Machine-learning estimates, not calculations

estimated r2SCAN+rVV10 predicts that tetragonal HfH2(112) on hexagonal HfB2(10-11) has an ideal work of separation (W_sep) of 2.6 J/m².

estimated r2SCAN+rVV10 predicts that orthorhombic HfSi(001) on hcp Os(10-11) has an ideal work of separation (W_sep) of 4.6 J/m².

estimated r2SCAN+rVV10 predicts that C40 TaGe2(10-10) on tetragonal ZrS(001) has an ideal work of separation (W_sep) of 1.4 J/m².

estimated r2SCAN+rVV10 gives Fm-3m NiSi2(111) on I41/amd Sn(110) an ideal work of separation (W_sep) of 1.4 J/m².

estimated r2SCAN+rVV10 predicts that bcc V(100) on orthorhombic Sr2Nb2O7(010) (remark: this method failed a lab check: work of separation) has an ideal work of separation (W_sep) of 2.1 J/m².

estimated r2SCAN+rVV10 gives cubic VH2(110) on tetragonal InGaP2(001) [zincblende (100)] (remark: this method failed a lab check: work of separation) an ideal work of separation (W_sep) of 1.8 J/m².

estimated r2SCAN+rVV10 predicts that L12 NbRh3(100) on cubic LaPb3(100) has an ideal work of separation (W_sep) of 3 J/m².

estimated r2SCAN+rVV10 gives hexagonal Hf(0001) on cubic FeNi3(111) an ideal work of separation (W_sep) of 4.7 J/m².

estimated r2SCAN+rVV10 predicts that C2/m TaAs2(10-1) on Pm-3m FeNi3(100) has an ideal work of separation (W_sep) of 3.1 J/m².

estimated r2SCAN+rVV10 gives tetragonal CuBSe2(110) on ferroelectric orthorhombic HfO2(110) an ideal work of separation (W_sep) of 1.1 J/m².

estimated r2SCAN+rVV10 gives orthorhombic SiSe2(010) on cubic SnF3(100) an ideal work of separation (W_sep) of 0.3 J/m².

estimated r2SCAN+rVV10 predicts that Pm-3n Nb3Sn(100) on I4/mmm Ca4Bi2O(001) (remark: this method failed a lab check: work of separation) has an ideal work of separation (W_sep) of 1.3 J/m².

estimated r2SCAN+rVV10 gives P-AuBr(001) on cubic LaP(100) an ideal work of separation (W_sep) of 0.5 J/m².

estimated r2SCAN+rVV10 predicts that L10 MnPt(101) on bcc V(110) has an ideal work of separation (W_sep) of 4.8 J/m².

estimated r2SCAN+rVV10 predicts that Pt(111) on C49-structured TiSi2(010) (remark: this method has passed no lab check, and failed one on pairs that react) has a separation work of 4.9 J/m².

estimated r2SCAN+rVV10 predicts that tetragonal Ta2Si(101) on hexagonal NbN(10-10) has an ideal work of separation (W_sep) of 3.6 J/m².